# Output of a DFT surrogate for possibly hypothetical materials

Formula	Space group	Functional	CBM effective mass [m0]
Zn2Ga4SiSnAs4P4	I-42m, #121	ML-r2SCAN+rVV10	0.243
C18H9VBrF2N3	P-1, #2	ML-r2SCAN+rVV10	9.1
C12H8MnCl2O4	C2/c	ML-r2SCAN+rVV10	6.9
KUVCl6	P-31c	ML-r2SCAN+U	19.0
Si4Bi2Te3S3O11	P21/c, #14	ML-r2SCAN+rVV10	1.06
PbFrF3	R3c, #161	ML-r2SCAN meta-GGA	0.80
Mo6Fe3Ga2Cl21O9	R3, #146	ML-r2SCAN+U+rVV10	28
WMoTiY3O12	Cmc21, #36	ML-r2SCAN+U	3.3
OsBr4	Cmmm	ML-r2SCAN+rVV10	4.0
Na5TcO4I2	Amm2	ML-r2SCAN meta-GGA	4.8
Re2LiCsO8	P-3m1, #164	ML-r2SCAN meta-GGA	7.2
RuLuRa2O6	Pbca, #61	ML-r2SCAN meta-GGA	1.46
CuAl2SbO6	P63/mcm	ML-r2SCAN+rVV10	0.53
ZrBa2PoO6	Fm-3m, #225	ML-r2SCAN meta-GGA	0.58
Ca4HgCl8	C2/m	ML-r2SCAN+rVV10	1.29
K2As2SO5	C2/c, #15	ML-r2SCAN meta-GGA	1.38
Fr2BiF6	Fmmm	ML-r2SCAN meta-GGA	1.64
Ag2Cs2SeS	P21/m, #11	ML-r2SCAN+rVV10	0.47
Sc2Si4O11	C2, #5	ML-r2SCAN meta-GGA	9.3
AlNa2RbSiP3	P4/nmm, #129	ML-r2SCAN+rVV10	0.51
ZrH2As2O6	P-3m1, #164	ML-r2SCAN+rVV10	1.04
Bi2Sn4URb2Se6S6	P-1, #2	ML-r2SCAN+rVV10	7.9
BiPbRbF6	Cm, #8	ML-r2SCAN+U	1.14
HfScO3F	P21/c, #14	ML-r2SCAN+rVV10	2.37